formula & symmetry & system & functional & remark & result \\
\hline
magnesium pyroborate & Fddd & - & ML-r2SCAN & - & electronic dielectric permittivity ε_el (r2SCAN meta-GGA) 2.7 \\
BeGeAs2 & I-42d & (114) surface & ML-RPBE & - & RPBE-calculated carbon adsorption energy ΔE_C* 3.6 eV \\
scandium molybdenum boride ScMo3B4 & Amm2 & (111) surface & ML-r2SCAN & - & surface formation energy 2.8 J/m² \\
YZn (110) (Pm-3m) contact to BaSiO3 (001) (P212121), coincidence cell 2 & - & - & ML-r2SCAN+rVV10 with HSE06 band edges & this method failed a lab check & n-type SBH 1.1 eV \\